Estimated by a model fitted to DFT

compound  theory  remark  result
Pb(100) [Fm-3m] covered by V3Sb(100) [Pm-3n]  ML-predicted r2SCAN+rVV10  -  interface separation energy 1.98 J/m2
RbF(100) [Fm-3m] covered by LaRh2(111) [Fd-3m]  ML-predicted r2SCAN+rVV10  this method failed a lab check: work of separation  interface separation energy 0.65 J/m2
HfMo2(100) [Fd-3m] covered by CoGe(001) [C2/m]  ML-predicted r2SCAN+rVV10  -  interface separation energy 4.91 J/m2
MoO3(100) [Pnma] covered by PbTi3O7(001) [P21/m]  ML-predicted r2SCAN+rVV10  -  interface separation energy 0.25 J/m2
HoTl(100) [Pm-3m] covered by Ti3O(0001) [P-31c]  ML-predicted r2SCAN+rVV10  -  interface separation energy 3.3 J/m2
KN3(112) [I4/mcm] covered by Nb3B2(111) [P4/mbm]  ML-predicted r2SCAN+rVV10  this method failed a lab check: work of separation  interface separation energy 1.14 J/m2
AgAlSe2(101) [I-42d] covered by Pt2Si(112) [I4/mmm]  ML-predicted r2SCAN+rVV10  this method failed a lab check: work of separation  interface separation energy 1.25 J/m2
ThSe2(001) [Pnma] covered by Mg4Nb2O9(0001) [P-3c1]  ML-predicted r2SCAN+rVV10  -  interface separation energy 1.2 J/m2
P63/mmc Zn(0001) on P4/mmm CuAu(110)  ML-predicted r2SCAN+rVV10  -  interface separation energy 2.25 J/m2
GaAs(110) [F-43m] covered by TiS3(10-1) [P21/m]  ML-predicted r2SCAN+rVV10  -  interface separation energy 0.42 J/m2
SrZn2As2(10-11) [P-3m1] covered by TlInTe2(110) [I4/mcm]  ML-predicted r2SCAN+rVV10  -  interface separation energy 0.48 J/m2
VB2(10-12) [P6/mmm] covered by Nb3Si2(100) [P4/mbm]  ML-predicted r2SCAN+rVV10  -  interface separation energy 4.16 J/m2
ZnCr2O4(100) [Fd-3m] covered by MgTiO3(0001) [R-3]  ML-predicted r2SCAN+rVV10  -  interface separation energy 2.17 J/m2
Sb(0001)/BaSO4(100) stack  ML-predicted r2SCAN+rVV10  this method failed a lab check: a work of adhesion's change between two substrates  work of interfacial separation per unit area 0.28 J/m2
BiFeO3(11-20) [R3c] covered by CaAg(001) [Cmcm]  ML-predicted r2SCAN+rVV10  this method failed a lab check: work of separation  interface separation energy 2.28 J/m2
Im-3m Mo(110) on I4122 CdAs2(110)  ML-predicted r2SCAN+rVV10  this method failed a lab check: work of separation  interface separation energy 2.71 J/m2